Q: What does ML-DFT-r2SCAN give for the barium–calcium anti-site defect pair in tetragonal Ba2CaZn2 (P4/mbm) (charge: 0)?
A: The site-exchange energy for two neighboring atoms is 0.03 eV.

Task: estimate the ML-r2SCAN+rVV10 result for the ZrC(100)/PbI2 monolayer junction.
Answer: unrelaxed separation energy per unit area 0.30 J/m2